# Surrogate-model predictions (not calculations)

Calculations on the ZnₓCd₁₋ₓSe (x = 0.5625)/Hg₀.₁₈₇₅Cd₀.₅Mg₀.₃₁₂₅S heterojunction on a (001) Zn₀.₆₂₅Cd₀.₃₇₅Se substrate with ML-HSE06 + spin-orbit coupling (remark: this method failed a lab check) yield a hole barrier from the first layer into the second layer of 0.7 eV.

With ML-HSE06 + spin-orbit coupling, we obtain for InP0.9375Sb0.0625/In0.9375Ga0.0625P on InP(001) (remark: this method failed a lab check) a hole barrier from the first layer into the second layer of 0.2 eV.

Calculations on AlAs0.5625Sb0.4375/Al0.125Ga0.875As on InP(110) with ML-HSE06 + spin-orbit coupling (remark: this method failed a lab check) yield a hole barrier from the first layer into the second layer of -0.1 eV.

With ML-HSE06 + spin-orbit coupling, we obtain for the InₓGa₁₋ₓSb (x = 0.4375)/In₀.₈₇₅Al₀.₁₂₅As₀.₇₅Sb₀.₂₅ heterojunction on a (001) GaSb substrate (remark: this method failed a lab check) a hole barrier from the first layer into the second layer of 0.6 eV.

Calculations on the ZnₓCd₁₋ₓSe (x = 0.3125)/AlAs₁₋ₓSbₓ (x = 0.25) heterojunction on a (001) InP substrate with ML-HSE06 + spin-orbit coupling (remark: this method failed a lab check) yield a hole barrier from the first layer into the second layer of -0.8 eV.

With ML-HSE06 + spin-orbit coupling, we obtain for the AlAs₀.₂₅P₀.₆₈₇₅Sb₀.₀₆₂₅/Si heterojunction on a (110) Al₀.₅₆₂₅Ga₀.₄₃₇₅As substrate (remark: this method failed a lab check) a hole barrier from the first layer into the second layer of -0.5 eV.

With ML-HSE06 + spin-orbit coupling, we obtain for the HgₓZn₁₋ₓS (x = 0.5625)/Al₀.₂₅Ga₀.₇₅As₀.₄₃₇₅P₀.₅₆₂₅ heterojunction on a (001) GaAs substrate (remark: this method failed a lab check) a hole barrier from the first layer into the second layer of -0.6 eV.

Calculations on the In₀.₅Al₀.₅As₀.₅₆₂₅Sb₀.₄₃₇₅/InP₁₋ₓSbₓ (x = 0.375) heterojunction on a (001) GaSb substrate with ML-HSE06 + spin-orbit coupling (remark: this method failed a lab check) yield a hole barrier from the first layer into the second layer of -0.1 eV.

Calculations on the Si₁₋ₓGeₓ (x = 0.34375)/Ge heterojunction on a (001) Ge substrate with ML-HSE06 + spin-orbit coupling (remark: this method failed a lab check) yield a hole barrier from the first layer into the second layer of -0.4 eV.

With ML-HSE06 + spin-orbit coupling, we obtain for the InₓGa₁₋ₓSb (x = 0.1875)/In₀.₂₅Al₀.₇₅As₀.₅Sb₀.₅ heterojunction on a (001) GaSb substrate (remark: this method failed a lab check) a hole barrier from the first layer into the second layer of 0.6 eV.

With ML-HSE06 + spin-orbit coupling, we obtain for Zn0.875Cd0.125Se/In0.75Al0.0625Ga0.1875As on GaAs(110) (remark: this method failed a lab check) a hole barrier from the first layer into the second layer of -1.1 eV.

Calculations on the GaAs₁₋ₓPₓ (x = 0.5625)/AlAs₁₋ₓPₓ (x = 0.125) heterojunction on a (110) InP substrate with ML-HSE06 + spin-orbit coupling (remark: this method failed a lab check) yield a hole barrier from the first layer into the second layer of 0.4 eV.